Estimated by a model fitted to DFT

Task: estimate the ML-HSE06 result for the In_Hf-La_Hf pair in monoclinic HfO2.
Answer: binding energy (positive if they attract) (In_Hf(+1) + La_Hf(0) → In_Hf–La_Hf(+1)) 1.25 eV